These calculated values have been blurred a little, so none is exact

With approximate HSE06, we obtain for the Ga-C pair (GaSi–CSi) in 4H-SiC [P6_3mc, #186] a transition level above valence band (0/-1) of 0.08 eV.
With approximate HSE06, we obtain for Mg on Ga's site next to Si on Ga's site in zinc-blende GaP [F-43m] a binding energy (positive if they attract) (Mg_Ga(-1) + Si_Ga(+1) → Mg_Ga–Si_Ga(0)) of 0.31 eV.